Task: estimate the ML-r²SCAN shifted to the HSE06 gap result for Al$_2$CaCO$_2$ (P$\bar{3}$m1, no. 164).
Answer: refractive index n (λ = 589 nm) 2.26

Task: estimate the ML-r²SCAN+U shifted to the HSE06 gap result for RuMgF$_5$ (P$\bar{1}$, no. 2).
Answer: refractive index n (λ = 589 nm) 1.62

Task: estimate the ML-r²SCAN shifted to the HSE06 gap result for Mo$_2$GdSbO$_9$ (C2/c, no. 15).
Answer: refractive index n (λ = 589 nm) 2.10

Q: What does ML-r²SCAN shifted to the HSE06 gap give for half-Heusler NiHfSi?
A: The refractive index n (λ = 589 nm) is 5.16.

Task: estimate the ML-r²SCAN shifted to the HSE06 gap result for La2O3 (Pccn).
Answer: refractive index n (λ = 589 nm) 2.05

Q: What does ML-r²SCAN+rVV10 shifted to the HSE06 gap give for Ca$_6$N$_2$Se$_3$ (R$\bar{3}$c, no. 167)?
A: The refractive index n (λ = 589 nm) is 2.43.

Q: What does ML-r²SCAN shifted to the HSE06 gap give for TaGdCa$_2$O$_6$ (P2$_1$/c, no. 14)?
A: The refractive index n (λ = 589 nm) is 2.01.

Q: What does ML-r²SCAN+rVV10 shifted to the HSE06 gap give for Ag$_6$Cu$_4$Cd$_5$Ge$_5$Te$_{15}$S$_5$ (R3m, no. 160)?
A: The refractive index n (λ = 589 nm) is 3.28.

Task: estimate the ML-r²SCAN+rVV10 shifted to the HSE06 gap result for lanthanum ditelluride (LaTe$_2$) (C2/m, no. 12).
Answer: refractive index n (λ = 589 nm) 3.78

Task: estimate the ML-r²SCAN+U shifted to the HSE06 gap result for Mo$_2$CuLi$_3$O$_8$ (R3, no. 146).
Answer: refractive index n (λ = 589 nm) 2.41

Task: estimate the ML-r²SCAN+rVV10 shifted to the HSE06 gap result for Se$_{14}$H$_{10}$O$_2$Sr$_4$ (Pnnm, no. 58).
Answer: refractive index n (λ = 589 nm) 2.47

Task: estimate the ML-r²SCAN shifted to the HSE06 gap result for Ni$_2$Ac$_2$SrTe$_4$Se$_2$ (C2, no. 5).
Answer: refractive index n (λ = 589 nm) 3.52